According to ML-r²SCAN+rVV10, the (010) surface of C13H13NO2 [Cc] has a valence band maximum below the vacuum level of 5.29 eV. According to ML-HSE06 with spin–orbit coupling, the AlAs/In0.3125Al0.25Ga0.4375P heterojunction on a (110) Ge substrate (remark: this method failed a lab check) has a CBO (In0.3125Al0.25Ga0.4375P − AlAs) of 0.17 eV. According to ML-DFT (r2SCAN), melt-quenched amorphous AsSeS (atomic ratio As:Se:S = 40:31:29) (remark: a learned potential made the glass) has a static relative permittivity εr of 9.9. According to ML-DFT (r2SCAN), AuCa2In3 [#25] has a formation energy from the elements of -0.62 eV per atom. According to ML-HSE06 with spin–orbit coupling, the ZnTe/CdSe0.9375S0.0625 heterojunction on a (001) InAs substrate (remark: this method failed a lab check) has a CBO (CdS0.0625Se0.9375 − ZnTe) of -1.39 eV. According to ML-DFT (r2SCAN), melt-quenched amorphous Sn–Zn–Ge–O (20.8 at.% Sn, 7.5 at.% Zn, 7.5 at.% Ge and 64.2 at.% O) (remark: a learned potential made the glass) has a static relative permittivity εr of 13.4. At the ML-DFT (r2SCAN) level, Al4O11PbSi2 [#62] shows a valence-band hole effective mass of 5.2 m_e. According to ML-r²SCAN with HSE06 band edges, a Ni5Ga3/AlN (0001) Schottky contact (remark: this method failed a lab check) has a Schottky barrier height for electrons of 2.60 eV. According to ML-DFT (r2SCAN), melt-quenched amorphous Sn–Zn–In–O (23.2 at.% Sn, 10.1 at.% Zn, 4.1 at.% In and 62.6 at.% O) (remark: a learned potential made the glass) has a static relative permittivity εr of 14.8. According to ML-hybrid DFT (HSE06), K4Ca3B5H21 [I4/mmm] has an estimated Eg of 4.19 eV. According to ML-hybrid DFT (HSE06), LiAl2O4 [P21/m] has an estimated Eg of 3.04 eV. According to ML-hybrid DFT (HSE06), a (112) slab of indium vanadate-III (from the bulk band edges) has a valence band maximum below the vacuum level of 9.09 eV. At the ML-DFT (r2SCAN) level, CrIr2Zn2 [#139] shows a shear modulus of 91 GPa. At the ML-r²SCAN+rVV10 level, the Pm–Ho antisite pair in Ho3Nd4PmSe8 [#166] (charge: 0) shows an antisite pair formation energy (nearby sites) of -0.05 eV. According to ML-r²SCAN with HSE06 band edges, aluminum replacing germanium in stillwellite-type lanthanum borogermanate [#144] (remark: further charges may be stable) has a transition level ε(0/-) measured from the VBM of 1.14 eV. According to an ML model of the study of adsorption in HSE06+D4 (starting from r²SCAN+rVV10's structures), a (010) slab of IrSr [#63] has an energy of adsorption of CO from the D4-corrected HSE06 hybrid functional of -2.08 eV.